Surrogate-model predictions

| formula | method | remark | work of separation W_sep [J m⁻²] |
|---|---|---|---|
| Mo5Si3 (101) on a NbPd3 (101) substrate | ML-r2SCAN+rVV10 | - | 4.74 |
| Zr (0001) bonded to Ta3N5 (110) | ML-r2SCAN+rVV10 | this method failed its lab check | 3.75 |
| PdAs2 (111) on a WSe2 (0001) substrate | ML-r2SCAN+rVV10 | this method failed a lab check: work of separation | 0.68 |
| Pt (111) on a NdOCl (001) substrate | ML-r2SCAN+rVV10 | this method failed a lab check: work of separation | 0.55 |
| Os (0001) bonded to ScPO4 (100) | ML-r2SCAN+rVV10 | this method failed a lab check: a work of adhesion's change between two substrates | 0.72 |
| Fddd TiSi2(001) on P-421m BaS3(100) | ML-r2SCAN+rVV10 | this method failed a lab check: work of separation | 1.77 |
| Pd5B2 (100) on a HgIn (11-20) substrate | ML-r2SCAN+rVV10 | - | 2.56 |
| Al (100) on an Ir (110) substrate | ML-r2SCAN+rVV10 | - | 5.48 |
| TiC (100) on a NaCl (100) substrate | ML-r2SCAN+rVV10 | this method failed a lab check: work of separation | 0.3 |
| Fm-3m Pb(100) on P4/mmm CoPt(101) | ML-r2SCAN+rVV10 | - | 2.11 |
| Zr2Ni (110) on a Rh (111) substrate | ML-r2SCAN+rVV10 | - | 5.51 |
| VB2 (10-12) on a Pt (110) substrate | ML-r2SCAN+rVV10 | - | 5 |
| PdF4 (110) on a MoSe2 (0001) substrate | ML-r2SCAN+rVV10 | - | 0.61 |
| Pm-3n W(110) on C2/m NbTe2(20-1) | ML-r2SCAN+rVV10 | - | 2.06 |
| Sr (001) bonded to Al-terminated LiAlO2 (101) | ML-r2SCAN+rVV10 | this method failed a lab check: a work of adhesion's change between two substrates | 1.63 |
| Pnma SrCaSn(100) on P4/mbm RbAlF4(100) | ML-r2SCAN+rVV10 | - | 0.52 |
| Cs (110) on a Na3P (10-10) substrate | ML-r2SCAN+rVV10 | this method failed a lab check: work of separation | 0.18 |
| Ra (110) on a RbLaO2 (0001) substrate | ML-r2SCAN+rVV10 | this method failed a lab check: work of separation | 0.17 |
| MgCu2 (110) on a Pd3Sn (111) substrate | ML-r2SCAN+rVV10 | - | 2.73 |
| Cu2ZnGeS4 (001) on a hexagonal MoS2 (0001) substrate | ML-r2SCAN+rVV10 | - | 0.38 |
| Nb3B4 (001) on an AuSn4 (010) substrate | ML-r2SCAN+rVV10 | - | 2.56 |
| ScPt3 (111) on a BaAg5 (11-21) substrate | ML-r2SCAN+rVV10 | - | 2.4 |
| Pnnm PtGe2(101) on Fm-3m LiF(100) | ML-r2SCAN+rVV10 | this method failed a lab check: work of separation | 0.38 |
| Nd2O3 (0001) on a hexagonal ZnS (0001)A substrate | ML-r2SCAN+rVV10 | - | 0.96 |